Estimated by a model fitted to DFT

YB2 (11-20) grown on V6Si5 (011); ML-predicted r2SCAN+rVV10; interfacial work of separation 3.1 J m⁻²
Ti (0001) grown on Ni3Si (100); ML-predicted r2SCAN+rVV10; interfacial work of separation 5.8 J m⁻²
Ag (111) grown on Ta3N5 (001); ML-predicted r2SCAN+rVV10 (remark: this method failed a lab check: work of separation); interfacial work of separation 1.2 J m⁻²
orthorhombic SrZrO3 (001) grown on Bi2Al4O9 (100); ML-predicted r2SCAN+rVV10; interfacial work of separation 0.9 J m⁻²
Pm-3m CoGa(111) on P3121 BaZnO2(10-10); ML-predicted r2SCAN+rVV10 (remark: this method failed a lab check: work of separation); interfacial work of separation 1.9 J m⁻²
OsSi (100) grown on Ag2GeS3 (100); ML-predicted r2SCAN+rVV10; interfacial work of separation 1.9 J m⁻²
Mo2C (111) grown on W2C (010); ML-predicted r2SCAN+rVV10; interfacial work of separation 5.3 J m⁻²
PrH2 (110) grown on CdGeAs2 (100); ML-predicted r2SCAN+rVV10 (remark: this method failed a lab check: work of separation); interfacial work of separation 1.6 J m⁻²
NbC (100) grown on MgF2 (110); ML-predicted r2SCAN+rVV10 (remark: this method failed a lab check: work of separation); interfacial work of separation 0.8 J m⁻²
KTaO3 (110)–Ca (111) interface; ML-predicted r2SCAN+rVV10 (remark: this method failed a lab check: a work of adhesion's change between two substrates); interfacial work of separation 1.4 J m⁻²
Mg4Ta2O9 (0001) grown on BeO (0001)A; ML-predicted r2SCAN+rVV10; interfacial work of separation 2.7 J m⁻²
Zr5Al3C (10-10) grown on Bi2GeO5 (100); ML-predicted r2SCAN+rVV10 (remark: this method failed a lab check: work of separation); interfacial work of separation 3.5 J m⁻²
FePt (100) grown on NdGaO3 (001); ML-predicted r2SCAN+rVV10 (remark: this method failed a lab check: work of separation); interfacial work of separation 2 J m⁻²
Pnnm CaCl2(010) on I-42m Zr3GeO8(001); ML-predicted r2SCAN+rVV10; interfacial work of separation 0.6 J m⁻²
MgAu (111) grown on NbPd3 (001); ML-predicted r2SCAN+rVV10; interfacial work of separation 2.9 J m⁻²
Nb (110) grown on CuInO2 (01-12); ML-predicted r2SCAN+rVV10 (remark: this method failed a lab check: work of separation); interfacial work of separation 2.6 J m⁻²
Fm-3m Li2Se(111) on R-3c Al2O3(0001); ML-predicted r2SCAN+rVV10; interfacial work of separation 1.4 J m⁻²
TmAu (111) grown on Nb (100); ML-predicted r2SCAN+rVV10; interfacial work of separation 2.9 J m⁻²
R-3m RbLaO2(10-14) on P-4m2 Si3Ge(110) [diamond structure (100)]; ML-predicted r2SCAN+rVV10; interfacial work of separation 1.4 J m⁻²
O-terminated PtCoO2 (01−11)–Sn (100) interface; ML-predicted r2SCAN+rVV10 (remark: this method has passed no lab check, and failed one on pairs that react); interfacial work of separation 1.9 J m⁻²
β-W (110) grown on Cd (0001); ML-predicted r2SCAN+rVV10; interfacial work of separation 2.8 J m⁻²
I41/amd Mo2N(101) on Fd-3m MgCu2(100); ML-predicted r2SCAN+rVV10; interfacial work of separation 3.7 J m⁻²
Pnnm FeAs2(101) on F-43m LiAlSi(100); ML-predicted r2SCAN+rVV10; interfacial work of separation 2.3 J m⁻²
CaWO4 (112)–CuPd (110) interface; ML-predicted r2SCAN+rVV10 (remark: this method failed a lab check: a work of adhesion's change between two substrates); interfacial work of separation 0.8 J m⁻²
Sb (0001) grown on rhombohedral Ga2O3 (01-12); ML-predicted r2SCAN+rVV10 (remark: this method failed a lab check: work of separation); interfacial work of separation 0.5 J m⁻²
Sn (101) grown on HfB2 (11-20); ML-predicted r2SCAN+rVV10; interfacial work of separation 2.5 J m⁻²
RbN3 (001) grown on Ba2ZnN2 (001); ML-predicted r2SCAN+rVV10; interfacial work of separation 0.5 J m⁻²
Rb2S3 (010) grown on NaMgF3 (101); ML-predicted r2SCAN+rVV10; interfacial work of separation 0.7 J m⁻²
Fd-3m TiW(100) [bcc (100)] on P63/mmc Re(10-10); ML-predicted r2SCAN+rVV10; interfacial work of separation 5 J m⁻²
LaZn5 (11-21) grown on GaBO3 (10-11); ML-predicted r2SCAN+rVV10 (remark: this method failed a lab check: work of separation); interfacial work of separation 1.6 J m⁻²
InTe (110) grown on TaC (100); ML-predicted r2SCAN+rVV10; interfacial work of separation 1.1 J m⁻²
W2B (211) grown on HfSi2 (001); ML-predicted r2SCAN+rVV10; interfacial work of separation 4.2 J m⁻²